Estimates, from a fitted model

Columns: ML-estimated average atomic volume [Å³]; ML-estimated shear modulus [GPa]; ML-estimated heat conductivity [W/(m K)]; ML-estimated melting point [K]
Hf(CuAs)2 16.89 45.5 6.0 1500
tetragonal LaNbNi (I4/mmm) 20.8 21.5 7.1 1200
DyCuPb 22.2 46.3 2.95 1500
Eu2AsBr 31.4 22.2 1.86 1600
NiPd3 13.90 59 84 1600
Al0.75Ga2.25Te3I 32.9 12.3 1.02 960
BaYI5 42.3 8.3 0.496 920
tetragonal BaSi2As2O (P4/mmm) 22.9 28.1 2.58 1400
Sm3TaS3O4 16.91 56 1.25 2000
Co7Sb10Br8O18 18.90 16.4 1.40 960
Bi3RuBr3 30.8 10.7 0.500 720
Cs3Zn4Ir 34.9 7.1 4.79 650
Ba3CeSb2O9 15.82 49.9 1.83 2000
Pr5Zr4O15 13.99 84 2.17 2500
KTmSe2 28.0 26.0 2.90 1700
NdIn5ClO11 13.48 48.5 1.96 1700
C5Cl3H8NSeSn 14.32 5.0 1.11 440
H9WO4N3 9.18 10.1 1.73 460
C3H9BPI3 16.31 4.65 1.51 430
Mg2Te4C5N5 21.9 10.1 4.06 660
La0.9Fe0.1ScO3 12.91 85 4.08 2400
K2EuGaGe4O12 15.05 32.8 2.56 1500
CuLuP2S6 21.1 18.3 2.35 1100
LiO6SV 11.84 27.7 2.92 830